Machine-learning estimates, not calculations

Compound; Functional; Remark; Work of separation W_sep [J/m²]
Im-3 IrP3(100) on P4/nmm LiOH(001); ML-predicted r2SCAN+rVV10; -; 0.18
D03 LaMg3(110)/W5Si3-type V5Si3(110); ML-predicted r2SCAN+rVV10; -; 2.58
α-Co2Si(001)/orthorhombic InSbS3(001); ML-predicted r2SCAN+rVV10; this method failed a lab check: work of separation; 1.6
I41/amd Mo2N(101) on P21/c Co2Al9(001); ML-predicted r2SCAN+rVV10; -; 4.61
cubic Rb2SnCl6(110)/cubic perovskite KMgH3(110); ML-predicted r2SCAN+rVV10; -; 0.27
P213 CoSi(110) on Ibam Ti6Ge5(010); ML-predicted r2SCAN+rVV10; -; 3.12
β-Co(111)/cubic CdS(111)A; ML-predicted r2SCAN+rVV10; this method failed a lab check: work of separation; 1.68
Fm-3m Pb(100) on P63mc MoN(10-10); ML-predicted r2SCAN+rVV10; -; 1.29
Pm-3m TiRu(110) on I-42d AgGaTe2(101); ML-predicted r2SCAN+rVV10; this method failed a lab check: work of separation; 2.24
cubic TaN(100)/cubic SrMg(111); ML-predicted r2SCAN+rVV10; -; 1.82
orthorhombic Pt3Ge2(100)/α-Ga(100); ML-predicted r2SCAN+rVV10; -; 2.74
CuAu(101)/corundum-structured In2O3(0001) interface; ML-predicted r2SCAN+rVV10; this method failed a lab check: a work of adhesion's change between two substrates; 1.25